A fitted model's guesses

compound  space group  functional  G-modulus [GPa]
ZnSr<sub>6</sub>Ba<sub>3</sub>  P-3m1, trigonal  ML-r²SCAN  6